Surrogate-model predictions

fluorite CeO2, missing oxygen atom beside a vacancy on the cerium site by ML-predicted HSE06 => fixed-charge binding energy for v_Ce(0) + v_O(+2) → v_Ce–v_O(+2) 0.8 eV
α-Al2O3 [R-3c], Cd occupying one Al site next to substitutional O on the Al site by ML-HSE06 => binding energy (positive if they attract) (Cd_Al(0) + O_Al(+1) → Cd_Al–O_Al(+1)) 1.37 eV
4H-SiC [P63mc], single Mg atom replacing Si adjacent to substitutional F on the C site by ML-predicted HSE06 => neutral binding energy 5.74 eV
diamond, extra C atom between lattice sites next to interstitial O by ML-estimated HSE06 => binding energy of the pair in charge state -1 3.78 eV
tetragonal ZrO2, substitutional Sc on the Zr sublattice diffusing with a Zr vacancy carrying total charge -5 by ML-estimated r2SCAN => hopping barrier for long-range diffusion 2.82 eV
HfO2 [Pca21], Se_O substitution next to silicon on the hafnium site by ML-HSE06 (remark: shallow levels aren't counted) => +6/+4 level relative to the VBM 0.77 eV
cuprite Cu2O, niobium replacing a copper atom next to titanium at a copper site by ML-estimated HSE06 => neutral binding energy 0.1 eV
wurtzite ZnO, O monovacancy and substitutional Ta on the Zn site on neighbouring sites by ML-HSE06 (remark: shallow levels aren't counted) => ε(+2/+1) − E_V 2.07 eV
CaF2 [Fm-3m], Se in interstitial configuration [+2], fluorite-type by ML-HSE06 => diffusion barrier 1.58 eV
zinc-blende SiGe, Mg_Ge substitution next to a F interstitial, an ordered alloy by ML-predicted HSE06 => binding energy (positive if they attract) (Mg_Ge(-2) + F_i(+1) → Mg_Ge–F_i(-1)) 1.49 eV
CuAu-I ordered InGaAs2 [P-4m2], nearest-neighbour pair of substitutional As on the In site and Zr substituting for In, an ordered alloy by ML-HSE06 => complex binding energy with E_F at the conduction band's bottom 0.22 eV
germanium, Ga_Ge-Zn_Ge complex by ML-predicted HSE06 => neutral-state association energy -0.11 eV
bixbyite Y2O3, one Mo atom in place of a host Y atom and substitutional Hf on the Y site side by side by ML-estimated HSE06 => neutral-state association energy 0.65 eV
wurtzite AlN [P63mc], Ca occupying one Al site as a nearest neighbour of the Na_Al substitutional defect by ML-predicted HSE06 (remark: shallow levels aren't counted) => energy of the -2/-3 transition above the valence band top 2.51 eV
zinc-blende AlAs, C_As–V_As pair, q = -2 by ML-predicted r2SCAN => kinetic barrier to long-range diffusion 2.59 eV
rhombohedral LaAlO3 [R-3c], Ge_La-Na_Al complex by ML-HSE06 (remark: shallow levels aren't counted) => thermodynamic charge transition level (0/-1) from the valence band 0.99 eV
β-Si3N4, In in place of one Si atom beside B replacing a Si atom by ML-predicted HSE06 => binding energy (attraction positive) for B_Si(0) + In_Si(0) → B_Si–In_Si(0) 0.9 eV
zinc-blende GaP, complex of Sn substituting for Ga and a Li atom at an interstitial site by ML-HSE06 => energy released by the reaction Sn_Ga(+1) + Li_i(+1) → Sn_Ga–Li_i(+2) -0.36 eV
zinc-blende ZnS, Te on interstitial sites [0] by ML-estimated r2SCAN => activation energy for migration 0.73 eV
YOF [R-3m], migration of interstitial La, rhombohedral, charge +3 by estimated r2SCAN => migration barrier 2.47 eV
rutile SnO2, Re occupying one Sn site and one Sn atom in an interstitial position side by side by ML-predicted HSE06 => binding energy of the neutral pair 1.02 eV
cubic ZnSe, 1NN complex of Cd at a site normally held by Zn with one F atom in an interstitial position by ML-predicted HSE06 => binding energy evaluated at the conduction band's bottom 0.1 eV
crystalline InGaZnO4, with Ga and Zn ordered in rows, Ta on the Zn sublattice directly beside a single S atom replacing O by ML-predicted HSE06 => binding energy (Fermi level at the valence band's top) -2.38 eV
silicon, Mg on Si's site next to N on Si's site by ML-HSE06 => association energy for Mg_Si(0) + N_Si(+1) → Mg_Si–N_Si(+1) 2.08 eV
sinoite (Si2N2O), Sn on Si's site next to interstitial Cr by ML-HSE06 (remark: shallow levels aren't counted) => +2/+1 thermodynamic level (from VBM) 1.1 eV
zinc-blende GaAs [F-43m], Sb on Ga's site next to Si on As's site by ML-estimated HSE06 => binding energy with the Fermi level at the conduction band's bottom 0.92 eV
hexagonal La2O3, Ta in interstitial configuration carrying total charge +3 by surrogate HSE06 => migration barrier 1.64 eV
wurtzite GaN [P63mc], interstitial F paired with a K atom at an interstitial site by surrogate HSE06 => neutral complex dissociation energy 3.39 eV
bulk 2H-MoS2, copper interstitial next to a manganese interstitial by ML-HSE06 (remark: shallow levels aren't counted) => ε(+3/+2) − E_V 0.26 eV
bixbyite Sc2O3, nearest-neighbor pair of a C_O substitution and C replacing an O atom by estimated HSE06 => binding energy for C_O(+1) + C_O(+1) → C_O–C_O(+2) 5.7 eV
α-quartz SiO2, Re in place of one Si atom paired with Se on the O site by ML-predicted HSE06 => reaction energy gain for Re_Si(+2) + Se_O(+1) → Re_Si–Se_O(+3) 0.13 eV
HfZrO4 [Pc], interstitial Ba diffusion, ordered ferroelectric, charge +2 by ML-predicted HSE06 => migration energy 1.8 eV